Rough figures, taken from calculations and perturbed at random

According to approximate HSE06, the F_i defect in the first coordination shell of one S atom in place of a host C atom in 4H-SiC (P63mc) has a complex binding energy for total charge +3 of -0.41 eV.

According to approximate HSE06, B on Al's site next to Sc on Al's site in wurtzite AlN has a binding energy (positive if they attract) (B_Al(0) + Sc_Al(0) + e⁻ → B_Al–Sc_Al(-1)) of -0.09 eV.

At the approximate HSE06 level, a nearest-neighbor pair of Lu replacing a Hf atom and La replacing a Hf atom in monoclinic HfO2 (remark: the host may rearrange around La_Hf–Lu_Hf(+2); the host may rearrange around La_Hf(+2)) shows a complex binding energy with E_F at the host's own trapped hole's level of 1.29 eV.

According to approximate HSE06, platinum in place of one silicon atom paired with a hydrogen interstitial in silicon has a binding energy (positive if they attract) (Fermi level at mid-gap) of 1.25 eV.